Estimates, from a fitted model

Columns: ML-estimated Young's modulus [GPa]; ML-estimated total thermal conductivity [W/mK]; ML-estimated nanoindentation hardness [GPa]
Dy0.75Ce0.25 is 50 8 0.52
CrPdIr is 310 39 3.2
MgNY3 is 130 3.3 5.1
Al0.6Pt3.4 (Pm-3m, No. 221) is 210 28 2.6
La0.22Ho2.78NbO7 is 190 0.9 9
ZrTiWC3 is 470 18 27
sodium aurate is 80 5.1 3.1
Al0.8Co6.32W0.8712Br0.0088 is 260 20 4.9